Neural-network predictions for materials that may not exist.

ML-r2SCAN run on Be2TeS (No. 1), temperature: 300 finished: average lattice thermal conductivity κL at 300 K without isotope scattering (Boltzmann transport equation, r2SCAN) = 35 W/m-K
ML-r2SCAN run on SrCa2CdGeP4 (No. 69), at 300 K finished: isotope-pure lattice thermal conductivity (LTC) = 1.78 W/m-K
ML-r2SCAN+rVV10 run on Be4GeTe5 (No. 156), temperature: 300 finished: average lattice thermal conductivity κL at 300 K without isotope scattering (Boltzmann transport equation, r2SCAN) = 15.2 W/m-K
ML-r2SCAN+U run on Co3BO6 (Pnma), at 300 K finished: isotope-pure lattice thermal conductivity (LTC) = 46 W/m-K
ML-r2SCAN+rVV10 run on Cs4AgAuP2 (No. 12), at 300 K finished: isotope-pure lattice thermal conductivity (LTC) = 0.66 W/m-K
ML-r2SCAN run on Cu2ZnSnTe2S2 (No. 31) finished: average lattice thermal conductivity κL at 300 K without isotope scattering (Boltzmann transport equation, r2SCAN) = 6.4 W/m-K
ML-r2SCAN run on CdHgSn2P4 (No. 82) finished: average lattice thermal conductivity κL at 300 K without isotope scattering (Boltzmann transport equation, r2SCAN) = 4.4 W/m-K
ML-r2SCAN run on Cs4Hf3Pd3O15 (P21/m), at 300 K finished: isotope-pure lattice thermal conductivity (LTC) = 2.62 W/m-K
ML-r2SCAN run on Zr3Pb6C4N6Cl14 (No. 12), at 300 K finished: isotope-pure lattice thermal conductivity (LTC) = 0.61 W/m-K
ML-r2SCAN run on Na3Mg2SbO6 (No. 12), at 300 K finished: isotope-pure lattice thermal conductivity (LTC) = 9.1 W/m-K
ML-r2SCAN run on indium(II) sulfide (No. 61), at 300 K finished: isotope-pure lattice thermal conductivity (LTC) = 5.4 W/m-K
ML-r2SCAN run on Zn2In6Pb2S3O22 (P321) finished: average lattice thermal conductivity κL at 300 K without isotope scattering (Boltzmann transport equation, r2SCAN) = 0.99 W/m-K